To the reader: each result here is what a machine-learned model estimates the named functional would give, not a calculation or measurement. Some random noise has been added.

In ML-DFT (r2SCAN), the bulk-to-interface segregation energy associated with the sodium interstitial at the Si (001) face beneath a layer of Ir (fcc) (remark: an idealized interface) is -2.3 eV.
If you need the interfacial work of separation for the Pd (001)/InTaO₄ (1̄11) interface with chlorine at a coverage of 3/4 ML (remark: not checked against measurements), ML-DFT (r2SCAN) gives 0.1 J/m2.
The ML-r2SCAN+rVV10 work of separation (relaxed, with the impurity staying on whichever surface gives the lower energy) for the Ni (001)-on-MgTiO₃ (101̄4) interface carrying 6.7 sulfur atoms per square nanometre (remark: this method failed a lab check: a work of adhesion's change between two substrates) is 0.2 J/m2.
Next is an interface between PdGa and Si (110) containing tin occupying one Si site (remark: an idealized interface), where ML-DFT (r2SCAN) puts the dopant segregation energy (positive if the dopant prefers the semiconductor interior to every interface site) at -0.8 eV.
As for the interface between Au (001) and IrO₂ (101) containing oxygen at a dose of 7.1e14 cm^-2 (remark: not checked against measurements), the work of separation (relaxed separated slabs minus the joined interface, per unit area, with the impurity on its preferred side) with ML-DFT (r2SCAN) comes out at 1.0 J/m2.
Entry for a vacancy with three Zn and one Se on neighbouring lattice sites in diamond cubic silicon (remark: all defects neutral): ML-hybrid DFT (HSE06) total vacancy-dopant binding energy = 7.88 eV.
Method: ML-hybrid DFT (HSE06); property: E_bind for neutral defects (energy cost of separating the pair); structure: Cr on Ge's site next to Cu on Ge's site in diamond-cubic Ge (Fd-3m); value: 0.3 eV.
The energy of segregation (dopant at the optimal interface site minus dopant in the semiconductor) that ML-DFT (r2SCAN) assigns to the H_i defect in the interfacial region of Y₂Au (relaxed from COD 2018284)/SiGe (110) (remark: an idealized interface) is -2.5 eV.
